Values estimated by a neural network.

amorphous Be0.8Hf0.2O0.97N0.42 on GaN
functional: ML-r2SCAN with hybrid band edges
remark: a learned potential made the glass; this method failed a lab check
CBO (Be0.8Hf0.2O0.97N0.42 minus GaN): 1.98 eV

ZrPtGe(100) (Pnma) on top of CaZnF4(112) (I41/a)
functional: ML-r2SCAN+rVV10 with HSE06 band edges
remark: this method failed a lab check
electron Schottky barrier: 1.00 eV

ordered Mg0.2Zn0.8S (space group No. 36), Mg interstitial migration, ion charge: 1, path: the easiest
functional: ML-HSE06 on a learned potential's paths
barrier height for migration: 0.82 eV

Si11H11NO4S (space group No. 2)
functional: ML-r2SCAN+rVV10
mh: 4.1 m_e

Si5As4N2(01-12) slab (space group No. 166), from the bulk band edges
functional: ML-r²SCAN
IP: 4.90 eV

La2AlGaO6 (space group No. 12)
functional: ML-r²SCAN
static εr: 27.2

Ga2GeTe (space group No. 122), Mg-for-Ga substitution
functional: ML-r2SCAN+rVV10 with HSE06 band edges
remark: further charges may be stable
transition level ε(0/-1) measured from the VBM: 0.08 eV

Na3LaY2Te6 (space group No. 12)
functional: ML-r2SCAN+rVV10
estimated bandgap: 1.59 eV

Li(110)/ZrO2(−111) (baddeleyite type) stack
functional: ML-r2SCAN+rVV10
remark: this method failed a lab check
interfacial work of separation: 1.30 J/m²

CaF2(110) (Fm-3m)/Te2SO7(010) (Pmn21) stack
functional: ML-r2SCAN+rVV10
remark: this method failed a lab check
interfacial work of separation: 0.19 J/m²

V3Au–HfSiO4 interface
functional: ML-r²SCAN
remark: a learned potential made the glass
work per unit area to separate the interface without relaxation: 1.25 J/m²

RbLaO2(10-14) (R-3m)/CdBr2(0001) (P63mc) [4H polytype]
functional: ML-r2SCAN+rVV10 with HSE06 band edges
valence-band edge of RbLaO2 above that of CdBr2: 2.88 eV